Estimates for ideal, clean interfaces

Task: estimate the estimated r2SCAN+rVV10 result for rhombohedral RbHoSe2(0001) on rhombohedral Cs2O(0001).
Answer: separation work 0.5 J/m2

Task: estimate the estimated r2SCAN+rVV10 result for Ni(001) on LaOBr(001) (matlockite structure) (remark: this method failed a lab check: a work of adhesion's change between two substrates).
Answer: ideal work of separation (W_sep) 0.7 J/m2

Task: estimate the estimated r2SCAN+rVV10 result for hexagonal LaZn5(10-10) on trigonal MgAl2C2(10-11) (remark: this method failed a lab check: work of separation).
Answer: separation work 1.8 J/m2

Q: What does estimated r2SCAN+rVV10 give for hexagonal Ru(10-10) on cubic HfB12(100)?
A: The separation work is 5 J/m2.

Task: estimate the estimated r2SCAN+rVV10 result for Im-3m Li(100) on I4/mmm Ca2ZnN2(001) (remark: this method failed a lab check: work of separation).
Answer: separation work 1.3 J/m2

Task: estimate the estimated r2SCAN+rVV10 result for orthorhombic YSi(001) on orthorhombic Cu3Al(001).
Answer: separation work 2.2 J/m2

Q: What does estimated r2SCAN+rVV10 give for cubic HoS(100) on tetragonal YSi2(103)?
A: The separation work is 1.2 J/m2.

Task: estimate the estimated r2SCAN+rVV10 result for I4/mcm V5Si3(100) on Fm-3m TiN(100).
Answer: separation work 2.7 J/m2

Task: estimate the estimated r2SCAN+rVV10 result for monoclinic TaSb2(20-1) on cubic Nb(110).
Answer: separation work 2.8 J/m2

Q: What does estimated r2SCAN+rVV10 give for rhombohedral Ba3As2O8(01-12) on cubic MgAl2O4(110)?
A: The separation work is 1.6 J/m2.

Task: estimate the estimated r2SCAN+rVV10 result for rhombohedral PtTe(0001) on trigonal SrSb2O6(10-11) (remark: this method failed a lab check: work of separation).
Answer: separation work 0.4 J/m2

Q: What does estimated r2SCAN+rVV10 give for the interface between Ga(010) and Si3N4(10−10) (β-silicon nitride type) (remark: this method failed its lab check)?
A: The ideal work of separation (W_sep) is 1.8 J/m2.